1. P4/mmm MnAl(001) on P-3m1 Nd2O2Se(01-11): ML-r²SCAN+rVV10 with HSE06 band edges (remark: this method failed a lab check; 4f levels left out) electron barrier 0.65 eV
2. gallium antimonide (100) covered by molybdenum digermanide (001): ML-r²SCAN+rVV10 with HSE06 band edges (remark: this method failed a lab check) electron barrier 0.59 eV
3. Sr2In2O5(100) covered by Zr5Si3(10-10): ML-r²SCAN+rVV10 with HSE06 band edges (remark: this method failed a lab check) electron barrier -0.09 eV
4. gallium arsenide (111)B covered by niobium diselenide (0001), lattice match 3: ML-r²SCAN+rVV10 with HSE06 band edges (remark: this method failed a lab check) electron barrier 1.32 eV